Machine-learning estimates, not calculations

With ML-estimated r2SCAN+rVV10, we obtain for CoAl(110) on top of ScN(001) (rock salt structure) (remark: this method failed its lab check) a work of separation of 1.66 J/m².
With ML-estimated r2SCAN+rVV10, we obtain for Cmcm SrSn(010) on Pm-3m ErMg(100) a work of separation of 1.12 J/m².
Calculations on P3221 SiO2(01-11) on F-43m AlP(111)A with ML-estimated r2SCAN+rVV10 yield a work of separation of 1.79 J/m².
Calculations on CuPd(110) on TaN(001) (rock salt structure) with ML-estimated r2SCAN+rVV10 (remark: this method has passed no lab check, and failed one on pairs that react) yield a work of separation of 3.03 J/m².
With ML-estimated r2SCAN+rVV10, we obtain for Pm-3m LuPd(110) on R-3m KLaTe2(01-12) (remark: this method failed a lab check: work of separation) a work of separation of 0.93 J/m².
Calculations on cubic LaRu2(111) on top of hexagonal BeO(0001)B with ML-estimated r2SCAN+rVV10 (remark: this method failed a lab check: work of separation) yield a work of separation of 2.22 J/m².
With ML-estimated r2SCAN+rVV10, we obtain for orthorhombic Co2Si(001) on top of cubic RuAl(100) a work of separation of 5 J/m².
Calculations on Pm-3m TmMg(110) on C2/c Ta6S(10-1) with ML-estimated r2SCAN+rVV10 yield a work of separation of 2.84 J/m².
With ML-estimated r2SCAN+rVV10, we obtain for Im-3m Mo(110) on P63/mmc Tc(0001) a work of separation of 5.35 J/m².
With ML-estimated r2SCAN+rVV10, we obtain for orthorhombic ScSi(001) on top of cubic RbBr(100) (remark: this method failed a lab check: work of separation) a work of separation of 0.49 J/m².
With ML-estimated r2SCAN+rVV10, we obtain for rock-salt NdSb(100) on top of rutile RuO2(101) a work of separation of 2.09 J/m².
With ML-estimated r2SCAN+rVV10, we obtain for hexagonal PdTe(10-10) on top of fcc Ni(100) a work of separation of 2.48 J/m².
With ML-estimated r2SCAN+rVV10, we obtain for P63/mmc NbSe2(0001) on P-3m1 TiS2(0001) (remark: this method failed a lab check: work of separation) a work of separation of 0.37 J/m².
Calculations on Cmcm V2B3(010) on Pm-3m SrMg(111) with ML-estimated r2SCAN+rVV10 yield a work of separation of 2.43 J/m².
With ML-estimated r2SCAN+rVV10, we obtain for c-BN(110) on top of rhombohedral Ba2BiSbO6(11-20) a work of separation of 1.6 J/m².
With ML-estimated r2SCAN+rVV10, we obtain for fcc Th(111) on top of hexagonal MgTe(10-10) (remark: this method failed a lab check: work of separation) a work of separation of 1.04 J/m².
With ML-estimated r2SCAN+rVV10, we obtain for α-Pt2Si(112) on top of hexagonal CaAgAs(10-10) (remark: this method failed a lab check: work of separation) a work of separation of 2.17 J/m².
Calculations on TiAl(101) on top of KCl(001) (rock salt structure) with ML-estimated r2SCAN+rVV10 (remark: this method failed a lab check: a work of adhesion's change between two substrates) yield a work of separation of 0.4 J/m².
Calculations on 1T-PtTe2(0001) on top of cubic K2PdCl6(111) with ML-estimated r2SCAN+rVV10 (remark: this method failed a lab check: work of separation) yield a work of separation of 0.36 J/m².
Calculations on orthorhombic PtGe2(101) on top of orthorhombic Ca3GeO(121) with ML-estimated r2SCAN+rVV10 (remark: this method failed a lab check: work of separation) yield a work of separation of 1.55 J/m².
Calculations on C49 ZrSi2(001) on top of orthorhombic LaGaO3(001) with ML-estimated r2SCAN+rVV10 (remark: this method failed a lab check: work of separation) yield a work of separation of 1.45 J/m².
With ML-estimated r2SCAN+rVV10, we obtain for cubic NiMnSb(111) on top of hexagonal Zr5Al3C(0001) a work of separation of 3.28 J/m².
Calculations on P-3m1 Zr5Te6(11-20) on Im-3m W(100) with ML-estimated r2SCAN+rVV10 yield a work of separation of 3.44 J/m².
With ML-estimated r2SCAN+rVV10, we obtain for orthorhombic Cr3C2(001) on top of sulvanite-type Cu3VSe4(100) (remark: this method failed a lab check: work of separation) a work of separation of 1.83 J/m².
With ML-estimated r2SCAN+rVV10, we obtain for P63/mmc V2AlC(10-10) on I-42d AgInS2(101) (remark: this method failed a lab check: work of separation) a work of separation of 1.38 J/m².
With ML-estimated r2SCAN+rVV10, we obtain for Rh(111) on top of N-ended Ti3AlN(001) (antiperovskite structure) (remark: this method has passed no lab check, and failed one on pairs that react) a work of separation of 4.5 J/m².
With ML-estimated r2SCAN+rVV10, we obtain for monoclinic TaSe3(001) on top of cubic Nb3Al2C(110) a work of separation of 1.85 J/m².
With ML-estimated r2SCAN+rVV10, we obtain for A15 Cr3Si(111) on top of tetragonal Ti2N(210) a work of separation of 4.81 J/m².
Calculations on hexagonal AlB2(0001) on top of cubic Ti2C(111) with ML-estimated r2SCAN+rVV10 yield a work of separation of 7.07 J/m².
With ML-estimated r2SCAN+rVV10, we obtain for tetragonal TiAl(101) on top of CsCl-type TbZn(111) a work of separation of 2.71 J/m².
Calculations on TiSi2(001) [Cmcm] on top of hexagonal CrSb(10-10) with ML-estimated r2SCAN+rVV10 yield a work of separation of 1.78 J/m².
With ML-estimated r2SCAN+rVV10, we obtain for hexagonal Pt2B(0001) on top of hexagonal LaCu2(0001) a work of separation of 3.19 J/m².